Calculated results with some random noise added

Q: What does approximate HSE06 give for a La_Hf substitution paired with a W_Hf substitution in monoclinic HfO2 (P21/c)?
A: The binding energy (positive if they attract) (La_Hf(-1) + W_Hf(+1) → La_Hf–W_Hf(0)) is 0.46 eV.